Estimated by a model fitted to DFT

Q: What does estimated r²SCAN give for interstitial S (Sᵢ) diffusion in wurtzite aluminum nitride (q=+2)?
A: The migration barrier is 1.66 eV.

Q: What does ML-HSE give for interstitial vanadium diffusion in zincblende gallium arsenide (q=+1)?
A: The migration barrier is 0.98 eV.

Q: What does estimated r²SCAN give for Ni migration by the interstitial mechanism in Al2O3 (space group R-3c) (corundum, charge +3)?
A: The migration barrier is 3.32 eV.

Q: What does ML-estimated r²SCAN give for interstitial Br (Brᵢ) diffusion in zincblende cadmium telluride (q=+1)?
A: The migration barrier is 0.62 eV.

Task: estimate the ML-r²SCAN result for Co migration by the vacancy mechanism in SiC (space group P63mc) (4H, on Si's site, paired with a vacancy of Si, charge +2).
Answer: migration barrier 4.51 eV

Q: What does ML-estimated r²SCAN give for the Se–vacancy pair moving on the Ni sublattice in fluorite-type nickel disilicide?
A: The migration barrier is 3.11 eV.

Task: estimate the ML-r²SCAN result for the W–vacancy pair moving on the Si sublattice in C54 titanium disilicide.
Answer: migration barrier 2.15 eV

Q: What does ML-predicted HSE give for interstitial Y (Yᵢ) diffusion in bixbyite indium oxide (q=+3)?
A: The migration barrier is 1.66 eV.

Q: What does estimated r²SCAN give for interstitial Mn (Mnᵢ) diffusion in ordered crystalline IGZO (q=+1)?
A: The migration barrier is 0.54 eV.

Q: What does ML-predicted HSE give for B migration by the interstitial mechanism in C (space group Fd-3m) (diamond-cubic, charge 0)?
A: The migration barrier is 1.17 eV.

Q: What does ML-predicted r²SCAN give for Fe migration by the interstitial mechanism in HfO2 (space group P21/c) (monoclinic, charge +2)?
A: The migration barrier is 3.24 eV.

Task: estimate the ML-predicted r²SCAN result for La migration by the interstitial mechanism in BeO (space group P63mc) (wurtzite, charge +3).
Answer: migration barrier 2.43 eV

Task: estimate the ML-r²SCAN result for interstitial Cr (Crᵢ) diffusion in ordered zincblende As₂GaIn (q=+2).
Answer: migration barrier 0.61 eV

Q: What does ML-estimated HSE give for interstitial As (Asᵢ) diffusion in tetragonal strontium titanate (q=+1)?
A: The migration barrier is 1.12 eV.

Task: estimate the estimated r²SCAN result for the O–vacancy pair moving on the Ag sublattice in fcc silver.
Answer: migration barrier 0.51 eV

Task: estimate the estimated HSE result for the B–vacancy pair moving on the Zr sublattice in monoclinic zirconia (q=-5).
Answer: migration barrier 2.39 eV

Q: What does estimated HSE give for Zr migration by the interstitial mechanism in AlAs (space group F-43m) (zinc-blende, charge +1)?
A: The migration barrier is 2.18 eV.

Q: What does estimated HSE give for interstitial Si (Siᵢ) diffusion in rhombohedral yttrium oxyfluoride (q=0)?
A: The migration barrier is 1.43 eV.

Task: estimate the ML-estimated HSE result for Cr migration by the interstitial mechanism in Y3Al5O12 (space group Ia-3d) (garnet, charge +2).
Answer: migration barrier 0.9 eV

Task: estimate the estimated HSE result for interstitial P (Pᵢ) diffusion in diamond-cubic germanium (q=+1).
Answer: migration barrier 0.6 eV

Q: What does estimated r²SCAN give for the Al–vacancy pair moving on the Nb sublattice in bcc niobium?
A: The migration barrier is 1 eV.

Q: What does surrogate r²SCAN give for Al migration by the interstitial mechanism in ZnTe (space group F-43m) (zinc-blende, charge -1)?
A: The migration barrier is 0.99 eV.

Task: estimate the ML-estimated r²SCAN result for Ti migration by the interstitial mechanism in ZnSe (space group F-43m) (zinc-blende, charge +4).
Answer: migration barrier 1.72 eV

Task: estimate the ML-predicted r²SCAN result for Ti migration by the interstitial mechanism in InP (space group F-43m) (zinc-blende, charge 0).
Answer: migration barrier 1.17 eV

Q: What does surrogate r²SCAN give for Ru migration by the interstitial mechanism in GaN (space group P63mc) (wurtzite, charge 0)?
A: The migration barrier is 1.62 eV.

Task: estimate the ML-predicted HSE result for interstitial La (Laᵢ) diffusion in zincblende gallium phosphide (q=+3).
Answer: migration barrier 1.56 eV